In place of calculations or measurements, all entries below give a machine-learned model's estimate of what the named method would yield. Some random noise has been added.

If you need the segregation energy for substitutional C at the interface of Si(001) with an overlayer of CoAl (CsCl type) (remark: an idealized interface), ML-predicted r2SCAN gives -0.2 eV.
The short answer is that the ML-predicted r2SCAN dopant segregation energy (best interface site relative to the semiconductor interior, negative if the interface is preferred) for the HfIr3/SiGe(110) interface with the S_i defect (remark: an idealized interface) is about -2.59 eV.
ML-predicted r2SCAN predicts the segregation energy for C at a site normally held by Si at the plane of contact between amorphous Zr0.9Al0.1O1.95 and Si(001) (remark: an idealized interface; a learned potential made the glass) to be -0.85 eV.
For a system consisting of the Ni2Si/SiGe(110) interface with the Zn_i defect (remark: an idealized interface), the ML-predicted r2SCAN dopant segregation energy (positive if the dopant prefers the semiconductor interior to every interface site) is -2.4 eV.
The bulk-to-interface segregation energy obtained with ML-predicted r2SCAN for interstitial Ni at the interface of HfN on Si(001) (remark: an idealized interface) is -1.4 eV.
ML-predicted r2SCAN interface segregation energy for the Zr interstitial at the interface of Ga on Ge(001) (remark: an idealized interface): -2.8 eV.
This section concerns Sn on the Si sublattice where Ti3Cu4 meets Si(110) (remark: an idealized interface), whose segregation energy (final minus initial energy as the dopant leaves the semiconductor interior for the best interface site) in ML-predicted r2SCAN is -0.76 eV.
As for the S_Ge substitutional defect sitting between the Hf2Ga3 film and the Ge(111) surface (remark: an idealized interface), the interfacial dopant segregation energy with ML-predicted r2SCAN comes out at -2.5 eV.
With the ML-predicted r2SCAN functional, the segregation energy (best interface site versus semiconductor bulk, negative values favour pile-up) for Sn on a host lattice site at the junction of YPt2 and Si(001) (remark: an idealized interface) works out to about -0.1 eV.
In this work, the solute segregation energy (energy with the dopant at its preferred interface site less that with it in the semiconductor) for Se on a host lattice site at the boundary between SiGe(110) and a film of TiAl (remark: an idealized interface) at the ML-predicted r2SCAN level is -2.2 eV.
The ML-predicted r2SCAN prediction for the best-site segregation energy of a single Sb atom replacing Si at the boundary between Si(110) and a film of ZrSi2 (C49) (remark: an idealized interface) is -1.4 eV.
Q: What is the ML-predicted r2SCAN interfacial dopant segregation energy for the ZrNi3/Si(001) interface with C at an interstitial site (remark: an idealized interface)? A: about -2.46 eV.
The predicted segregation energy for a single B interstitial at the buried interface of WSi2-covered Si(001) (remark: an idealized interface), using ML-predicted r2SCAN, is about -3.5 eV.
For the F interstitial placed at the Sr (fcc)-on-Si(110) interface (remark: an idealized interface), the bulk-to-interface transfer energy (dopant energy at the best interface site minus that in the semiconductor) expected from ML-predicted r2SCAN is -4.16 eV.
The entry for one S atom in place of a host Si atom at the SiGe(110) face beneath a layer of NiSi2 (fluorite type) (remark: an idealized interface) records the ML-predicted r2SCAN best-site segregation energy (interface minus semiconductor interior) as -1.4 eV.
At the ML-predicted r2SCAN level, the dopant segregation energy (positive if the dopant prefers the semiconductor interior to every interface site) for the Al_Si substitutional defect sitting between the AuZn film and the Si(110) surface (remark: an idealized interface) is -0.80 eV.
Result for the Al (fcc)/Si(110) interface with interstitial Pt (remark: an idealized interface), ML-predicted r2SCAN level, interface segregation energy (referenced to the dopant inside the semiconductor, negative if the best interface site attracts it): -3.41 eV.
